# Properties predicted by machine learning for materials that may not exist (not first-principles results)

* ordered Cs0.5Na1.5Hf0.75Zr0.25MnS4 (P-1, No. 2): ML-r2SCAN+rVV10 distance to the next conduction band of its spin 0.07 eV
* NiCa3Sb2O9 (P-421m, No. 113): ML-r2SCAN+U distance to the next conduction band of its spin 0.88 eV
* CoZnCuF7 (P2/c, No. 13): ML-r2SCAN+U distance to the next conduction band of its spin 0.01 eV
* CeAgTl2Br6 (C2, No. 5): ML-r2SCAN+U distance to the next conduction band of its spin 0.01 eV
* CrNiCuF6 (P-31c, No. 163): ML-r2SCAN+U distance to the next conduction band of its spin 0.02 eV
* CaYPuO6 (C2): ML-r2SCAN+U distance to the next conduction band of its spin 0.06 eV
* V2MnSr2O8 (C2/m, No. 12): ML-r2SCAN+U distance to the next conduction band of its spin 0.04 eV
* PuLiNaTe3 (P21/c, No. 14): ML-r2SCAN+rVV10 distance to the next conduction band of its spin 0.00 eV
* Rh3Ni2CoFe3O12 (P21/m, No. 11): ML-r2SCAN+U distance to the next conduction band of its spin 0.01 eV
* ScV(P2O7)2 (P1): ML-r2SCAN+U distance to the next conduction band of its spin 0.04 eV
* NiY2SiO6 (Pnma, No. 62): ML-r2SCAN+U distance to the next conduction band of its spin 0.01 eV
* U2LaK8SbSe9 (C2/m, No. 12): ML-r2SCAN+rVV10 distance to the next conduction band of its spin 0.05 eV